These calculated values have been blurred a little, so none is exact

At the approximate HSE06 hybrid DFT level, the lutetium–scandium complex (Lu_{Hf}–Sc_{Hf}) in monoclinic hafnium dioxide (P2_1/c) shows a (-2/0) level relative to the valence band maximum of 1.05 eV.